Estimates for ideal, clean interfaces

Formula  Method  Remark  Work of interfacial separation [J/m²]
P4/mmm MnPt(001) on Cmce LaOS(111)  ML-estimated r2SCAN+rVV10  this method failed a lab check: work of separation  1.63
monoclinic PbTi3O7(100) covered by monoclinic LaTaO4(100)  ML-estimated r2SCAN+rVV10  -  1.33
orthorhombic VB(010) covered by CrB-type NiB(010)  ML-estimated r2SCAN+rVV10  -  5.96
tetragonal LaCuOS(001) covered by rhombohedral Th3N4(0001)  ML-estimated r2SCAN+rVV10  -  1.35
cubic TlBr(110) covered by antifluorite Ir2P(100)  ML-estimated r2SCAN+rVV10  this method failed a lab check: work of separation  1.29
pyrite-type CuS2(100) covered by cubic NbC(100)  ML-estimated r2SCAN+rVV10  -  1.21
P63/mcm Zr5Si3(10-10) on P21/c Pb2O3(100)  ML-estimated r2SCAN+rVV10  this method failed a lab check: work of separation  3.91
cubic TiC(100) covered by cubic CoAl(100)  ML-estimated r2SCAN+rVV10  -  4.74
orthorhombic Na3AgO2(001) covered by orthorhombic ScGe2(010)  ML-estimated r2SCAN+rVV10  this method failed a lab check: work of separation  1.6
tetragonal Zr3GeO8(001) covered by fcc Cu(100)  ML-estimated r2SCAN+rVV10  this method failed a lab check: work of separation  1.25
MAX-phase Ti2GaN(0001) covered by cubic LaPt2(100)  ML-estimated r2SCAN+rVV10  -  3.82
P63mc AlN(11-20) on I-42m NiSi3P4(100)  ML-estimated r2SCAN+rVV10  -  1.09
cubic Ir(100) covered by fcc Au(100)  ML-estimated r2SCAN+rVV10  -  3.47
trigonal CaCd2Sb2(01-11) covered by bcc Ta(110)  ML-estimated r2SCAN+rVV10  this method failed a lab check: work of separation  2.21
hexagonal ZrNi3(10-11) covered by anti-ThCr2Si2-type Gd2BiO2(001)  ML-estimated r2SCAN+rVV10  -  3.09
C2/m CuAl(001) on Ima2 Sr2In2O5(100)  ML-estimated r2SCAN+rVV10  this method failed a lab check: work of separation  2.87
γ-Li3PO4(100) covered by cubic ThN(100)  ML-estimated r2SCAN+rVV10  this method failed a lab check: work of separation  0.84
P-3m1 Sb2Te(0001) on Fm-3m Cs2PtCl6(100)  ML-estimated r2SCAN+rVV10  this method failed a lab check: work of separation  0.14
tetragonal HfO2(001) covered by scheelite-type CaZnF4(001)  ML-estimated r2SCAN+rVV10  -  2.27
P-62m TaN(11-20) on P4/nmm ThOTe(001)  ML-estimated r2SCAN+rVV10  this method failed a lab check: work of separation  0.38
rhombohedral ZnCO3(10-14) covered by hexagonal MgTe(10-10)  ML-estimated r2SCAN+rVV10  -  0.7
cubic Ir(111) covered by hexagonal Ru7B3(0001)  ML-estimated r2SCAN+rVV10  -  5.18
trigonal HfS2(0001) covered by tetragonal ZrSiSe(001)  ML-estimated r2SCAN+rVV10  this method failed a lab check: work of separation  0.26
rhombohedral CrI3(0001) covered by cubic Mo3Ge(111)  ML-estimated r2SCAN+rVV10  this method failed a lab check: work of separation  1.57